# Predictions of a model fitted to DFT for known or invented materials (not simulated directly)

crystal	functional	ideal work of separation (unrelaxed) [J m⁻²]
1L-InSe on a Ni(100) electrode	ML-r²SCAN+rVV10	1.88
1L-WSe2 on a Td-MoTe2 electrode	ML-r²SCAN+rVV10	0.27
monolayer phosphorene on Re(0001)	ML-r²SCAN+rVV10	3.81
monolayer PdSe2 on graphite	ML-r²SCAN+rVV10	0.33
monolayer MoS2 on Ru(10-11)	ML-r²SCAN+rVV10	1.86
1L-MoTe2 on a Nb(100) electrode	ML-r²SCAN+rVV10	1.92
1L-PtSe2 on an Al(111) electrode	ML-r²SCAN+rVV10	0.68
monolayer WS2 on Y(0001)	ML-r²SCAN+rVV10	1.77
monolayer ZrS3 on CoSi2(111)	ML-r²SCAN+rVV10	0.32
monolayer HfSe2 on Co(0001)	ML-r²SCAN+rVV10	1.03
1L-MoSi2N4 on a Pb(100) electrode	ML-r²SCAN+rVV10	0.28
1L-HfSe2 on a VTe2 electrode	ML-r²SCAN+rVV10	0.27
1L-WSSe (Se side down) on a Sb(01-12) electrode	ML-r²SCAN+rVV10	0.35
1L-PtSe2 on a Td-WTe2 electrode	ML-r²SCAN+rVV10	0.27
monolayer SnO on 1T-TaSe2	ML-r²SCAN+rVV10	0.24
1L-SnS2 on an In(001) electrode	ML-r²SCAN+rVV10	0.86
1L-BiOCl on a Ti(11-20) electrode	ML-r²SCAN+rVV10	4.32
monolayer Bi2Se3 on Mg(0001)	ML-r²SCAN+rVV10	2.07
1L-PtS2 on an Au(110) electrode	ML-r²SCAN+rVV10	0.92
1L-SnSe2 on a Pd(100) electrode	ML-r²SCAN+rVV10	2.59
1L-ZrS3 on an As(01-12) electrode	ML-r²SCAN+rVV10	0.35
1L-GaSe on a NiSi2(111) electrode	ML-r²SCAN+rVV10	0.32
1L-ZrS3 on a Cu(100) electrode	ML-r²SCAN+rVV10	2.07
1L-Bi2Se3 on a Pb(100) electrode	ML-r²SCAN+rVV10	0.41
1L-PbI2 on a ZrTe2 electrode	ML-r²SCAN+rVV10	0.20
1L-h-BN on a Ti3C2Cl2 electrode	ML-r²SCAN+rVV10	0.26
monolayer antimonene on Zr(0001)	ML-r²SCAN+rVV10	2.39
monolayer WSi2N4 on CoSi2(111)	ML-r²SCAN+rVV10	0.34
1L-HfSe2 on a Ni(111) electrode	ML-r²SCAN+rVV10	1.13
1L-ZrS3 on a TaN(100) electrode	ML-r²SCAN+rVV10	3.92
1L-MoTe2 on an Al(100) electrode	ML-r²SCAN+rVV10	0.41
monolayer WS2 on Cd(0001)	ML-r²SCAN+rVV10	0.44